Estimated by a model fitted to DFT

hexagonal MoP(0001) on top of orthorhombic Cu2ZnSiS4(010) was studied in ML-r2SCAN+rVV10 (remark: this method failed a lab check: work of separation), where its work of separation equals 2.12 J/m².
rhombohedral PtTe(0001) on top of orthorhombic SrCaGe(001) was studied in ML-r2SCAN+rVV10 (remark: this method failed a lab check: work of separation), where its work of separation equals 0.96 J/m².
Within ML-r2SCAN+rVV10, orthorhombic RuB2(100) on top of cubic Pd(100) is found to have a work of separation of 4.29 J/m².
tetragonal GeO2(100) on top of tetragonal CdGeAs2(110) was studied in ML-r2SCAN+rVV10, where its work of separation equals 0.52 J/m².
hexagonal LaCu2(0001) on top of orthorhombic IrSi(011) was studied in ML-r2SCAN+rVV10, where its work of separation equals 2.83 J/m².
cubic CeO2(111) on top of cubic GaN(110) was studied in ML-r2SCAN+rVV10, where its work of separation equals 1.36 J/m².
Pbcn FeAl3Si2(001) on P21/c As2Se3(010) was studied in ML-r2SCAN+rVV10 (remark: this method failed a lab check: work of separation), where its work of separation equals 1.22 J/m².
hexagonal Nb3S4(11-20) on top of orthorhombic TaB(001) was studied in ML-r2SCAN+rVV10, where its work of separation equals 2.83 J/m².